Machine-learning estimates, not calculations

formula	functional	work of separation [J m⁻²]
trigonal Zr5Te6(11-20) on hexagonal TiSe(10-10)	ML-estimated r2SCAN+rVV10	1.15
cubic CaO(100) on trigonal Li2ZrF6(10-10)	ML-estimated r2SCAN+rVV10	0.75
P63/mmc AuSn(10-11) on P63/mmc Ti2AlC(0001)	ML-estimated r2SCAN+rVV10	3.42
cementite-type Cr3C(001) on hexagonal Sr(10-11)	ML-estimated r2SCAN+rVV10	2.41